These calculated values have been blurred a little, so none is exact.

With exchange and correlation described by approximate r2SCAN, the lowest energy found relative to the nearest pair (charge +2, 4.59 Å apart) for Y on La's site next to a vacancy of O in hexagonal La2O3 (P-3m1) is about 0.3 eV.
For a carbon atom occupying an arsenic lattice site paired with a carbon atom occupying an arsenic lattice site in gallium monoarsenide (GaAs), we find the approximate r2SCAN lowest energy found relative to the nearest pair (charge -2, 5.67 Å apart) to be -0.32 eV.
In the case of V_Rh-mediated Si_Rh diffusion in elemental rhodium (Rh), the solute-vacancy binding energy (positive if they attract) from approximate r2SCAN is about 0.1 eV.
We report the approximate HSE06 binding energy (positive if they attract) (Cd_In(-1) + Zn_In(-1) → Cd_In–Zn_In(-2)) for a zinc atom occupying an indium lattice site paired with a cadmium atom occupying an indium lattice site in indium monophosphide (InP) as about -0.35 eV.
System: a magnesium atom occupying a gallium lattice site paired with a boron atom occupying a gallium lattice site in gallium monoarsenide (GaAs); functional: approximate HSE06; binding energy (positive if they attract) (between neutral defects): about 0.9 eV.
In the approximate HSE06 description of magnesium substituted for germanium or silicon at the interface of Si0.75Ge0.25 grown on Si(001) (1.69 x 10^14 cm^-2) (remark: the alloy is an ordered stand-in), the segregation energy (from the interior of Si0.75Ge0.25) is -0.03 eV.
Property: electron barrier; system: NiSi2 on Ge(001); approximate r2SCAN with HSE06 band edges value: 0.62 eV.
Approximate r2SCAN | V_Cu-mediated Pt_Cu diffusion in copper (Cu) | vacancy formation energy | about 1.43 eV
With exchange and correlation described by approximate HSE06, the binding energy (positive if they attract) (between neutral defects) for a scandium atom occupying a hafnium lattice site paired with a nitrogen atom occupying an oxygen lattice site in polar orthorhombic hafnium(IV) oxide (Pca2_1) is about 1.59 eV.
In approximate HSE06, the segregation energy (from the interior of Al0.5Ga0.5As) associated with germanium substituted for aluminum or gallium at the interface between Al0.5Ga0.5As and the GaAs(001) substrate (1.56 x 10^14 cm^-2) is about -0.08 eV.
